Estimated by a model fitted to DFT

Formula  Case  Method  Binding energy (positive if they attract) (Ag_Hf(+1) + La_Hf(0) → Ag_Hf–La_Hf(+1)) [eV]
monoclinic hafnium(IV) oxide  La–Ag defect pair (La_Hf–Ag_Hf)  estimated HSE06  0.94